A fitted model's guesses for real and hypothetical materials (not calculations):

compound, symmetry, case, method, result
BaMg2I2, Pnma, temperature: 300, ML-r²SCAN+rVV10, "lattice contribution to the thermal conductivity at 300 K (directional average, single isotope per element, r2SCAN + BTE) 0.86 W/m·K"
Ca2Sc2O5, "R-3m, no. 166", temp. 300 K, ML-DFT-r2SCAN, isotopically pure lattice thermal conductivity 7.9 W/m·K
CsNdMgTe3, "P-31m, no. 162", temp. 300 K, ML-r²SCAN+rVV10, isotopically pure lattice thermal conductivity 1.08 W/m·K
Sr2CrSbO6, "P21/c, no. 14", temp. 300 K, ML-r²SCAN+U, isotopically pure lattice thermal conductivity 4.2 W/m·K
Li2MnSiSe4, "Pmn21, no. 31", temperature: 300, ML-DFT-r2SCAN, "lattice contribution to the thermal conductivity at 300 K (directional average, single isotope per element, r2SCAN + BTE) 4.8 W/m·K"
K2SiS4, P-1, at 300 K, ML-DFT-r2SCAN, isotopically pure lattice thermal conductivity 0.64 W/m·K
In2TeS4, "I4/m, no. 87", -, ML-r²SCAN+rVV10, "lattice contribution to the thermal conductivity at 300 K (directional average, single isotope per element, r2SCAN + BTE) 4.3 W/m·K"
ZnBe3Te4, "P-43m, no. 215", temperature: 300, ML-DFT-r2SCAN, "lattice contribution to the thermal conductivity at 300 K (directional average, single isotope per element, r2SCAN + BTE) 29.9 W/m·K"
SrSc2Te4, "C2/m, no. 12", temperature: 300, ML-r²SCAN+rVV10, "lattice contribution to the thermal conductivity at 300 K (directional average, single isotope per element, r2SCAN + BTE) 2.70 W/m·K"
FeBO3, R-3c, at 300 K, ML-r²SCAN+U, isotopically pure lattice thermal conductivity 17.3 W/m·K
CaIn12Si4O27, "P-3, no. 147", temp. 300 K, ML-DFT-r2SCAN, isotopically pure lattice thermal conductivity 3.6 W/m·K
Ba4N2S, Cmcm, at 300 K, ML-DFT-r2SCAN, isotopically pure lattice thermal conductivity 1.02 W/m·K
Cs2Gd6H7C11Se7N3, "P63/mmc, no. 194", temp. 300 K, ML-r²SCAN+rVV10, isotopically pure lattice thermal conductivity 1.68 W/m·K
La2HfThNb2O10, P42/m, temperature: 300, ML-DFT-r2SCAN, "lattice contribution to the thermal conductivity at 300 K (directional average, single isotope per element, r2SCAN + BTE) 4.6 W/m·K"
SrAlO(BO3), Cccm, at 300 K, ML-DFT-r2SCAN, isotopically pure lattice thermal conductivity 2.76 W/m·K
Sr3Sc2TeO9, "P-3m1, no. 164", temp. 300 K, ML-DFT-r2SCAN, isotopically pure lattice thermal conductivity 2.88 W/m·K
orthorhombic perovskite YScO3, -, temp. 300 K, ML-DFT-r2SCAN, isotopically pure lattice thermal conductivity 3.9 W/m·K
Al2GaSe3Br3, P3m1, at 300 K, ML-r²SCAN+rVV10, isotopically pure lattice thermal conductivity 3.9 W/m·K
YOF3, Cm, at 300 K, ML-r²SCAN+U+rVV10, isotopically pure lattice thermal conductivity 3.21 W/m·K
Cu2ZnSiTeSe3, "P1, no. 1", temperature: 300, ML-r²SCAN+rVV10, "lattice contribution to the thermal conductivity at 300 K (directional average, single isotope per element, r2SCAN + BTE) 5.4 W/m·K"
MgBeSe2, "P1, no. 1", temp. 300 K, ML-r²SCAN+rVV10, isotopically pure lattice thermal conductivity 14.7 W/m·K
Sc2O2Se, "P-3m1, no. 164", temperature: 300, ML-r²SCAN+rVV10, "lattice contribution to the thermal conductivity at 300 K (directional average, single isotope per element, r2SCAN + BTE) 14.2 W/m·K"
Y2SClOF, R32, -, ML-DFT-r2SCAN, "lattice contribution to the thermal conductivity at 300 K (directional average, single isotope per element, r2SCAN + BTE) 3.5 W/m·K"
RbY2AsS2, "P1, no. 1", temp. 300 K, ML-DFT-r2SCAN, isotopically pure lattice thermal conductivity 2.79 W/m·K
ordered SiSe0.0625S1.9375, "C2, no. 5", -, ML-r²SCAN+rVV10, "lattice contribution to the thermal conductivity at 300 K (directional average, single isotope per element, r2SCAN + BTE) 3.02 W/m·K"
MnFeNbO6, P42nm, at 300 K, ML-r²SCAN+U, isotopically pure lattice thermal conductivity 8.0 W/m·K
H24C24N6O11, "R-3m, no. 166", temp. 300 K, ML-DFT-r2SCAN, isotopically pure lattice thermal conductivity 1.61 W/m·K
NaNiCu2O6, "C2/m, no. 12", temp. 300 K, ML-r²SCAN+U, isotopically pure lattice thermal conductivity 15.9 W/m·K
ordered NaInSb3.5As0.5, "P21/m, no. 11", temperature: 300, ML-DFT-r2SCAN, "lattice contribution to the thermal conductivity at 300 K (directional average, single isotope per element, r2SCAN + BTE) 0.74 W/m·K"
Ge2ClF3, "P212121, no. 19", temp. 300 K, ML-DFT-r2SCAN, isotopically pure lattice thermal conductivity 0.63 W/m·K
Sr2Sc2O5, "Pnna, no. 52", -, ML-DFT-r2SCAN, "lattice contribution to the thermal conductivity at 300 K (directional average, single isotope per element, r2SCAN + BTE) 3.6 W/m·K"
ordered Mg2Si0.75Sn0.25O4, "P4122, no. 91", -, ML-DFT-r2SCAN, "lattice contribution to the thermal conductivity at 300 K (directional average, single isotope per element, r2SCAN + BTE) 16.0 W/m·K"